compound & symmetry & functional & remark & result \\
\hline
Ca2Sm3Sn & Pmm2 & ML-r²SCAN & probably metallic, and in good metals electrons carry most of the heat & minimum phonon thermal conductivity 0.386 W/m·K \\
Bi$_6$Si$_2$Al$_3$Se & C2/m, no. 12 & ML-r²SCAN & - & ω$_p$,min 1.06 eV \\
Sr$_2$Pt$_4$CuGe$_3$ & P$\bar{4}$m2, no. 115 & ML-r²SCAN & - & reflectance at 650 nm 56.0 % \\
YNbRu$_2$(100) surface & P4/mmm, no. 123 & ML-r²SCAN & - & isotropic surface stress f (tensile positive) 1.66 N/m \\